Output of a DFT surrogate for materials that may not exist (not simulated directly)

Crystal  Space group  Case  Method  Remark  Acceptor ionization energy (0/-) [eV]
Y3AlO6  Cmc2_1, no. 36  silver substitutional on aluminum (Ag_Al)  ML-r²SCAN with HSE06 band edges  further charges may be stable  2.13
YWN3  C2/c  V on W's site  ML-r²SCAN with HSE06 band edges  further charges may be stable  0.84
orthorhombic Sb2O3  Pccn, no. 56  tin substitutional on antimony (Sn_Sb)  ML-r²SCAN with HSE06 band edges  further charges may be stable  0.86
BiSnSbO6  P-31c, no. 163  carbon substitutional on antimony (C_Sb)  ML-HSE  further charges may be stable  0.46
Hf3ZrO8  P1, no. 1  chlorine substitutional on oxygen (Cl_O)  ML-HSE  further charges may be stable  5.32
K2LiNpS4  P2/m, no. 10  lithium vacancy (V_Li)  ML-DD-RSH-CAM  further charges may be stable  0.80
Cd2Si2AsP3  C2, no. 5  arsenic vacancy (V_As)  ML-DD-RSH-CAM  further charges may be stable  0.83
Ca3B5C9N5O6  R-3m, no. 166  oxygen vacancy (V_O)  ML-DD-RSH-CAM  further charges may be stable  4.32
Ag2Al2TeS3  C2, no. 5  titanium substitutional on aluminum (Ti_Al)  ML-DD-RSH-CAM  further charges may be stable  2.36
Cd3OS2  Fdd2  S on Cd's site  ML-HSE  further charges may be stable  1.55
BiH4Co(C2O4)(SO4)·H2O  P2_1/c, no. 14  hydrogen vacancy (V_H)  ML-HSE  further charges may be stable  2.12
GaAlAs2  R3m, no. 160  nickel substitutional on gallium (Ni_Ga)  ML-HSE  further charges may be stable  0.29
MgTi2O2(PO4)2  P2_1/c, no. 14  lithium substitutional on magnesium (Li_Mg)  ML-r²SCAN with HSE06 band edges  further charges may be stable  1.34
CdMg4Te4S  Imm2, no. 44  nitrogen substitutional on sulfur (N_S)  ML-r²SCAN+rVV10 with HSE06 band edges  further charges may be stable  0.34
Au3NbTe4  P-43m  interstitial H  ML-r²SCAN+rVV10 with HSE06 band edges  further charges may be stable  0.51
ZnAl2GeN4  I-42m  Mn on Zn's site  ML-HSE  further charges may be stable  4.10